Sr9P2I3N2F3 in P1 | ML-r2SCAN+rVV10 | E_coh 4.23 eV/atom
TaIr₅ in No. 65 | ML-DFT (r2SCAN) | E_coh 7.73 eV/atom
Cu2CdTiS4 in I-4 | ML-DFT (r2SCAN) | E_coh 4.04 eV/atom
BaCeAgTe₂Se in No. 63 | ML-r2SCAN+rVV10 | E_coh 4.51 eV/atom
Ga₆AgSn in No. 187 | ML-DFT (r2SCAN) | E_coh 2.70 eV/atom
AlIn2Ga2CuNiPt in Pm | ML-DFT (r2SCAN) | E_coh 3.85 eV/atom
V₂GaFe₇Sn₂ in No. 166 | ML-DFT (r2SCAN) | E_coh 4.28 eV/atom
CaBiS₂F in No. 129 | ML-r2SCAN+rVV10 | E_coh 4.39 eV/atom
Hf₃SnC₂ in No. 194 | ML-DFT (r2SCAN) | E_coh 7.25 eV/atom
Ba₂PdGa₁₀ in No. 139 | ML-DFT (r2SCAN) | E_coh 3.27 eV/atom
KBaAsS4 in P21/m | ML-r2SCAN+rVV10 | E_coh 3.86 eV/atom
Pt₂Cu₃In in No. 191 | ML-DFT (r2SCAN) | E_coh 4.46 eV/atom
Sc₂NbB₄S₂ in No. 42 | ML-DFT (r2SCAN) | E_coh 6.13 eV/atom
Sn₂PRh₂S in No. 123 | ML-r2SCAN+rVV10 | E_coh 4.54 eV/atom
La₂NHTe in No. 119 | ML-DFT (r2SCAN) | E_coh 4.94 eV/atom
ScCoSi in No. 63 | ML-r2SCAN+rVV10 | E_coh 5.43 eV/atom
MnMo₃Te₆ in No. 2 | ML-DFT (r2SCAN) | E_coh 3.72 eV/atom
Mn₆V₇Fe₆B₁₆Mo₇ in No. 164 | ML-DFT (r2SCAN) | E_coh 5.70 eV/atom
Ag₂₄RhSi₇Te₃₂ in No. 8 | ML-r2SCAN+rVV10 | E_coh 3.13 eV/atom
VSn₂Rh in No. 69 | ML-r2SCAN+rVV10 | E_coh 4.63 eV/atom
Nb₃Te₈Br₄ in No. 35 | ML-r2SCAN+rVV10 | E_coh 3.70 eV/atom
Ba3GaTiC4 in C2/c | ML-DFT (r2SCAN) | E_coh 5.20 eV/atom
Hf4Te5 in Pmmn | ML-r2SCAN+rVV10 | E_coh 5.22 eV/atom
Nb₄W₅Mo₄ in No. 12 | ML-DFT (r2SCAN) | E_coh 6.86 eV/atom